Properties predicted by machine learning for materials that may not exist (not first-principles results):

[an ML model of the study of adsorption in HSE06+D4 (starting from r2SCAN's structures)] (10-14) Al3MgLa2 surface (R-3m, No. 166): ΔE_ads(OH) at the HSE06-D4 level = -2.0 eV
[ML-RPBE] FeCoGe4 (Cmmm), (111) surface: RPBE-calculated carbon adsorption energy ΔE_C* = 3.0 eV
[an ML model of the study of adsorption in HSE06 (starting from r2SCAN+rVV10's structures)] (010) HfGeTe3 surface (Pnma, No. 62): E_ads(H) from HSE06 = 0.9 eV
[ML-RPBE] (0001) Pd2ScBiTe3 surface (P3m1, No. 156): RPBE-calculated oxygen adsorption energy ΔE_O* = 1.5 eV
[ML-RPBE] (211) PPd4Te2 surface (P4_2/mnm, No. 136): RPBE-calculated nitrogen adsorption energy ΔE_N* = 1.1 eV
[an ML model of the study of adsorption in HSE06 (starting from r2SCAN's structures)] (001) W4GeSi7 surface (P4mm, No. 99): E_ads(H) from HSE06 = -0.7 eV
[an ML model of the study of adsorption in HSE06+D4 (starting from r2SCAN's structures)] Cu2NiGeO5 (C2/m), (11-2) surface: ΔE_H* (HSE06+D4) = -1.5 eV
[ML-RPBE] (001) WZn2CaO6 surface (C2/m, No. 12): *H2O adsorption energy ΔE from RPBE = -0.6 eV
[an ML model of the study of adsorption in HSE06+D4 (starting from r2SCAN+rVV10's structures)] (110) BiAgK2Cl6 surface (Fm-3m, No. 225): ΔE_ads(CO) at the HSE06-D4 level = -0.3 eV
[ML-RPBE] MgV4SnP2 (P63/mmc), (10-12) surface: RPBE-calculated oxygen adsorption energy ΔE_O* = -2.0 eV
[ML-RPBE] (112) Pt5CoCaP surface (P4/mmm, No. 123): *OH adsorption energy ΔE from RPBE = -0.2 eV
[ML-RPBE] Ba7La3O2 (I4/mmm), (001) surface: RPBE-calculated hydrogen adsorption energy ΔE_H* = -0.6 eV